Estimates for ideal, clean interfaces

* I4/mmm Ba2PbO4(001) on I-42d AgAlSe2(101): ML-estimated r²SCAN+rVV10 ideal work of separation 1.14 J/m^2
* MoS2(0001) [R3m] covered by RhSi(111) [P213]: ML-estimated r²SCAN+rVV10 (remark: this method failed a lab check: work of separation) ideal work of separation 1.25 J/m^2
* Na(110) on Sr2TiO4(001) (K2NiF4 structure): ML-estimated r²SCAN+rVV10 (remark: this method failed a lab check: a work of adhesion's change between two substrates) ideal work of separation 0.5 J/m^2
* Cmce CoGe2(110) on P63/mmc WS2(0001): ML-estimated r²SCAN+rVV10 (remark: this method failed a lab check: work of separation) ideal work of separation 0.78 J/m^2
* BaTiO3(100) [P4mm] covered by BaMg2As2(10-11) [P-3m1]: ML-estimated r²SCAN+rVV10 ideal work of separation 0.98 J/m^2
* BiVO4(010) [C2/c] covered by HfSi(210) [Pnma]: ML-estimated r²SCAN+rVV10 (remark: this method failed a lab check: work of separation) ideal work of separation 1.73 J/m^2
* ZrGe2(010) [Cmcm] covered by PdGa(110) [P213]: ML-estimated r²SCAN+rVV10 ideal work of separation 2.57 J/m^2
* MgGeAs2(001) [I-42d] covered by BaBiO3(111) [C2/m]: ML-estimated r²SCAN+rVV10 ideal work of separation 2.19 J/m^2